InAgP2Te6 homobilayer by ML-r2SCAN+rVV10 (remark: this method failed a lab check) → work of separation 0.290 J/m²
GeTe5 homobilayer by ML-r2SCAN+rVV10 (remark: this method failed a lab check) → work of separation 0.348 J/m²
Nb3TeCl7 homobilayer by ML-r2SCAN+rVV10 (remark: this method failed a lab check) → work of separation 0.235 J/m²
Cd(OH)2 homobilayer by ML-r2SCAN+rVV10 (remark: this method failed a lab check) → work of separation 0.549 J/m²
LaB2N2H10 homobilayer by ML-r2SCAN+rVV10 (remark: this method failed a lab check) → work of separation 0.280 J/m²
RhPSe3 homobilayer by ML-r2SCAN+rVV10 (remark: this method failed a lab check) → work of separation 0.311 J/m²
WS2 homobilayer by ML-r2SCAN+rVV10 (remark: this method failed a lab check) → work of separation 0.344 J/m²
bilayer VCl3 by ML-r2SCAN+rVV10 (remark: this method failed a lab check) → work of separation 0.199 J/m²
MnTe2 homobilayer by ML-r2SCAN+rVV10 (remark: this method failed a lab check) → work of separation 0.384 J/m²
PtC4N2H8O4 homobilayer by ML-r2SCAN+rVV10 (remark: this method failed a lab check) → work of separation 0.399 J/m²
Ta2CaS6 homobilayer by ML-r2SCAN+rVV10 (remark: this method failed a lab check) → work of separation 0.275 J/m²
bilayer Pt3Te2 by ML-r2SCAN+rVV10 (remark: this method failed a lab check) → work of separation 0.668 J/m²